crystal & symmetry & system & theory & remark & ionization potential [eV] \\
\hline
Sc$_{2}$VTcO$_{8}$ (scandium vanadium technetium oxide) & C2, no. 5 & (132) face, from the bulk band edges & ML-r2SCAN & - & 6.17 \\
Mg$_{3}$Hf$_{2}$O$_{7}$ (magnesium hafnium oxide) & Ccce, no. 68 & (001) face, from the bulk band edges & ML-r2SCAN & - & 6.81 \\
In$_{2}$SnTe (indium tin telluride) & I$\bar{4}$2d, no. 122 & (101) face, from the bulk band edges & ML-HSE06 & - & 4.72 \\
LaBiAl$_{2}$S$_{6}$ (lanthanum bismuth aluminum sulfide) & Cmm2, no. 35 & (112) face, from the bulk band edges & ML-r2SCAN & - & 6.42 \\
Rb$_{2}$Mo$_{2}$O$_{7}$ (rubidium molybdenum oxide) & Ama2, no. 40 & (001) face, from the bulk band edges & ML-HSE06 & - & 7.64 \\
Nd2Ge2O7 & P21/c & (010) surface, from the bulk band edges & ML-r2SCAN & 4f levels left out & 7.05 \\
LaBiO$_{2}$Cl$_{2}$ & P4mm, no. 99 & (100) face, from the bulk band edges & ML-r2SCAN & - & 6.53 \\
SrNi$_{2}$(PO$_{4}$)$_{2}$ & R$\bar{3}$, no. 148 & (01$\bar{1}$5) face, from the bulk band edges & ML-HSE06 & - & 8.59 \\